Surrogate-model predictions for possibly hypothetical materials (not calculations):

crystal & functional & valence band lineup (film measured from the substrate) [eV] \\
\hline
fluorite CaF2(110)/tetragonal CuGaS2(110) interface, lattice match 2 & ML-r2SCAN+rVV10 with HSE06 band edges & -4.91 \\
I-42m Cu2ZnSiTe4(001) on Pnma CsPbBr3(010) & ML-r2SCAN+rVV10 with HSE06 band edges & 0.95 \\
orthorhombic Rb2S3(110)/hexagonal SrCuAs(0001) interface & ML-r2SCAN+rVV10 with HSE06 band edges & -2.04 \\
tetragonal BaTiO3(110)/rhombohedral BaTiO3(11-20) interface & ML-r2SCAN+rVV10 with HSE06 band edges & 0.13 \\